Formula, Space group, Theory, Static dielectric constant ε0
C6H12CaO14P2, P-1, ML-r²SCAN and r²SCAN+rVV10, 4.70
Ho4O7, P-1, ML-HSE06, 14.7
magnesium orthosilicate, Cmc21, ML-r2SCAN, 15.5
Li2CuVSe2S2, Pmm2, ML-r²SCAN and PBEsol+U, 6.8
Li3TiO4·6H2O, R3, ML-r2SCAN, 6.40
MgCdS2, Pna21, ML-r²SCAN and r²SCAN+rVV10, 7.4
NiTi2O4, I41/amd, ML-r²SCAN+U and HSE06, 19.1
Ba2HfO4, I4/mmm, ML-r²SCANh, 28.1
CaYAl3Ga6O16, P21/c, ML-r2SCAN, 11.5
FrCN7, P212121, ML-r2SCAN, 4.87
Ca3MgNp4Sc4O24, P-31c, ML-r²SCAN+U and HSE06, 15.4
LaMgFe2O6, P1, ML-r²SCAN+U and HSE06, 27.5
HgPSe3, R-3, ML-r²SCAN and r²SCAN+rVV10, 17.3
TlLiS, Pnma, ML-r2SCAN, 28.3
rubidium magnesium hydride, P63/mmc, ML-r2SCAN, 7.9
MgInBiTe4, I-4, ML-r²SCAN and r²SCAN+rVV10, 18.8
BeGa2GeAs4, I-42m, ML-r²SCANh, 12.2
CaAlCrO4, Pnma, ML-r²SCAN0, 10.4
La2NbSbO6, P63mc, ML-PBEsol+U, 23.0
Ti4GeRu6O17, C222, ML-r²SCAN+U and HSE06, 19.0
LaYTiO5, P21/m, ML-r2SCAN, 16.4
Sc6PuO12, P213, ML-r²SCAN+U and HSE06, 19.3
K2AgCl3, Pnma, ML-r²SCAN and r²SCAN+rVV10, 5.80
ZnMnSnO4, P4122, ML-r²SCAN+U and HSE06, 10.7